All results below come from a machine-learned surrogate that estimates what the named method would give; none is a calculation or measurement. Some random noise has been added.

With exchange and correlation described by estimated HSE06, the defect-pair binding energy for the nearest-neighbour pair of the Co-on-Ge substitution and substitutional F on the Ge site in SiGe (F-43m) (remark: all defects neutral) is about 0.9 eV.
As for a complex of one vacancy and three Be and one In on adjoining lattice sites in germanium, the total binding energy (fully separated minus clustered, neutral charge states throughout) with estimated HSE06 comes out at 2.63 eV.
For S substituting for Ge and substitutional Cu on the Si site on neighbouring sites in SiGe (F-43m) (remark: all defects neutral), the estimated HSE06 binding energy is 2.5 eV.
The value we adopt for the estimated HSE06 trap binding energy (last interstitial only, all species neutral, positive if trapped) of the defect in silicon made by adding one H atom in an interstitial position to the vacancy-centred Bi2V cluster is about 2.6 eV.
Modelling the nearest-neighbour pair of the Cu_Ge substitutional defect and the Br-on-Ge substitution in germanium with estimated HSE06, one finds that the binding energy (cost of moving the two defects far apart, all species neutral) is 1.8 eV.
In the case of Sr substituting for Si with O substituting for Si as its nearest neighbour in Si, the association energy (energy released on pairing, with all species neutral) from estimated HSE06 is 3.93 eV.
Within estimated HSE06, the pair binding energy for substitutional Na adjacent to O at a site normally held by Ge in Ge (Fd-3m) (remark: all defects neutral) comes to about 3.2 eV.
The interstitial trapping energy for the complex formed when a single Ti interstitial joins a complex of one vacancy and three Bi on adjoining lattice sites in Ge (remark: all defects neutral), according to estimated HSE06, is 1.4 eV.
For the nearest-neighbour configuration of one W atom in place of a host Si atom and one Ni atom in an interstitial position in Si (remark: all defects neutral), the estimated HSE06 defect-defect binding energy is 2.6 eV.
For the binding energy (drop in energy from two distant neutral defects to one neutral pair) of the Zr-on-Si substitution paired with Cl on a host lattice site at nearest-neighbour distance in Si, estimated HSE06 yields 2.43 eV.
Question: For a cluster of three Be substituted next to a vacancy in Ge (Fd-3m) after capturing a single Co interstitial, what is the incremental binding energy (separate cluster and interstitial minus the combined complex, all neutral) in estimated HSE06? Answer: 1.60 eV.
